Rough figures, taken from calculations and perturbed at random.

Property: VBO (ZrSeS relative to WSeS); system: WSeS on ZrSeS (remark: this method failed a lab check: barrier for holes); approximate r2SCAN+rVV10 with HSE06 band edges value: about -0.16 eV.
Density functional theory with approximate DFT (r2SCAN) puts the energy change on moving the impurity from the main interface site to a substitutional site in the second atomic layer of Ge for substitutional B on Ge or Si sites at the Si₀.₅Ge₀.₅/Ge(001) interface (impurity sheet density 1.55×10¹⁴ cm⁻²) (remark: the alloy is an ordered stand-in) at about 0.04 eV.
As for Mg in place of Ge or Si at the interface of Si0.5Ge0.5 on Si(001) (1.69×10¹⁴ per cm²) (remark: the alloy is an ordered stand-in), the ΔE (substituting for Ge in Si₀.₅Ge₀.₅ atomic layer 2, relative to the main interface site) with approximate DFT (r2SCAN) comes out at about 0.1 eV.
If approximate r2SCAN (VASP, on a learned potential's structure, coarse mesh) is used for the second variant of the (101̄3) ruthenium grain boundary with the host atom at the small-volume site replaced by sulfur, the resulting grain boundary segregation energy per defect is about -1.9 eV.
Approximate r2SCAN+rVV10 with HSE06 band edges predicts the VBO (InP relative to CuScS₂) for a film of cubic indium phosphide (110) on trigonal CuScS₂(112̄0) to be about -0.72 eV.
In approximate PBE0, the (+2/+1) charge transition level above the VBM associated with the F(O)–La(Al) center in alpha-aluminum(III) oxide (No. 167) is about 0.58 eV.
The table lists the approximate DFT (r2SCAN) ideal work of separation with unrelaxed surfaces for a crystalline NbTaN₂ electrode on hafnium oxide, with 2 O/nm² at the interface (remark: a learned potential made the glass) as about 4.27 J m⁻².
Based on approximate HSE06 + spin-orbit coupling, the VBO (Si₀.₂₈₁₂₅Ge₀.₇₁₈₇₅ relative to Si) for the Ge₀.₇₁₈₇₅Si₀.₂₈₁₂₅–silicon heterointerface grown on Si(001) is estimated at about 0.65 eV.
The approximate r2SCAN+rVV10 with HSE06 band edges data give the CBO (HfSe₂ relative to WTeS) for the 2D heterostructure hafnium diselenide/WTeS as about -0.7 eV.
If approximate DFT (r2SCAN) is used for the Ge-on-Al or Ge-on-Ga substitutional defect at the interface of AlAs on (001) GaAs (impurity sheet density 1.56×10¹⁴ cm⁻²), the resulting segregation energy from bulk AlAs is about 0.0 eV.
This section concerns Mg on Hf's site next to Sc on Hf's site in HfZrO4 (Pc, an ordered alloy) (remark: the host may rearrange around Mg_Hf–Sc_Hf(+2); the host may rearrange around Mg_Hf(+1); a lower state of Mg_Hf(+1) may be missing; the host may rearrange around Sc_Hf(+1)), whose binding energy E_b for Fermi level at the host's own trapped hole's level (positive means attraction) in approximate hybrid DFT (HSE06) is about 0.96 eV.
For reference, the approximate DFT (r2SCAN) metastable (-1/-2) charge transition level above the VBM for Ba on Hf's site next to Lu on Hf's site in monoclinic HfO2 (P21/c) (remark: the host may rearrange around Ba_Hf–Lu_Hf(-1)) is 1.23 eV.
